Surrogate-model predictions

{"compound": "beta-Si3N4", "space_group": "P63/m", "system": "Lu on Si's site next to Mg on Si's site", "method": "ML-DFT-HSE06", "association energy for Lu_Si^0 + Mg_Si^0 → (Lu_Si-Mg_Si)^0 (energy cost of separating the pair) [eV]": 1.17}